Surrogate-model predictions

crystal	case	method	hopping barrier for long-range diffusion [eV]
4H-SiC	+2 state of Cd_Si + V_Si complex	ML-estimated HSE06	4.41